Machine-learning estimates, not calculations

Compound & Functional & Remark & Work of separation [J/m²] \\
\hline
LaAsTe(001) deposited on Ag2BaS2(0001) & ML-r²SCAN+rVV10 & - & 1 \\
rhombohedral GeTe(11-20) deposited on InAs(110) & ML-r²SCAN+rVV10 & - & 0.8 \\
P42/mnm IrO2(100) on Fm-3m K2O(111) & ML-r²SCAN+rVV10 & this method failed a lab check: work of separation & 1.1 \\
R-3m Bi(01-12) on Pnma ZrGe(110) & ML-r²SCAN+rVV10 & - & 1.3 \\
TiSi(001) deposited on Nb2Se(001) & ML-r²SCAN+rVV10 & - & 1.6 \\
β-Co(111) deposited on GaS(0001) & ML-r²SCAN+rVV10 & this method failed a lab check: work of separation & 0.7 \\
AcOCl(001) deposited on CaZn2As2(0001) & ML-r²SCAN+rVV10 & - & 0.3 \\
Nb3B2(100) deposited on MoP(10-11) & ML-r²SCAN+rVV10 & - & 4.1 \\
MoC(10-10) deposited on α-W(100) & ML-r²SCAN+rVV10 & - & 6.2 \\
MoP2(111) deposited on TiSe(10-10) & ML-r²SCAN+rVV10 & - & 1.2 \\
hexagonal BN(0001) deposited on Cu2GeSe3(010) & ML-r²SCAN+rVV10 & - & 0.3 \\
Co2Si(100) deposited on LuPd(110) & ML-r²SCAN+rVV10 & - & 3.8 \\
YCu5(10-10) deposited on V2AlC(0001) & ML-r²SCAN+rVV10 & - & 3.6 \\
TiRu(100) deposited on Ag3AsS3(11-20) & ML-r²SCAN+rVV10 & this method failed a lab check: work of separation & 3 \\
BaNbO3(110) deposited on Ba2CaWO6(110) & ML-r²SCAN+rVV10 & this method failed a lab check: work of separation & 1.6 \\
ZrSi2(021) deposited on Cu2CdSiTe4(110) & ML-r²SCAN+rVV10 & this method failed a lab check: work of separation & 1.1 \\
NiB(111) deposited on Sb2Te2Se(0001) & ML-r²SCAN+rVV10 & this method failed a lab check: work of separation & 0.6 \\
Cu(111) deposited on InGaO3(0001) & ML-r²SCAN+rVV10 & this method failed a lab check: work of separation & 1.1 \\
Pm-3m ZrRu(100) on R3m NiS(11-20) & ML-r²SCAN+rVV10 & - & 3.5 \\
P63/mmc RhTe(10-10) on Pnnm InS(100) & ML-r²SCAN+rVV10 & this method failed a lab check: work of separation & 0.4 \\
Ni3Sn4(100) deposited on YMg(110) & ML-r²SCAN+rVV10 & - & 2.9 \\
Ni(111) on B-ended W2B(001) (CuAl2 structure) & ML-r²SCAN+rVV10 & this method has passed no lab check, and failed one on pairs that react & 4.7 \\
Be(0001) deposited on hexagonal BN(0001) & ML-r²SCAN+rVV10 & this method failed a lab check: work of separation & 0.4 \\
Ta2B(101) deposited on Zr3Te(100) & ML-r²SCAN+rVV10 & - & 3.8 \\
MoP(0001) deposited on Bi2GeTe4(0001) & ML-r²SCAN+rVV10 & this method failed a lab check: work of separation & 2.7 \\
P-3m1 Ta2C(01-11) on Pm-3m ZrRh3(100) & ML-r²SCAN+rVV10 & - & 5.2 \\
NiSb(10-11) deposited on Ga2Se3(010) & ML-r²SCAN+rVV10 & this method failed a lab check: work of separation & 1.2 \\
TiGe2(001) deposited on Al(111) & ML-r²SCAN+rVV10 & - & 2.5 \\
MoSi-ended A15-structured Mo3Si(001) covered by Pb(111) & ML-r²SCAN+rVV10 & this method has passed no lab check, and failed one on pairs that react & 1.8 \\
Pm-3m ZrRu(110) on R-3c AlF3(01-12) & ML-r²SCAN+rVV10 & this method failed a lab check: work of separation & 1 \\
F-43m ScPdSb(110) on P63/mmc LiO(10-12) & ML-r²SCAN+rVV10 & - & 3.6 \\
Hf(0001) deposited on PtIn2(110) & ML-r²SCAN+rVV10 & - & 3.2 \\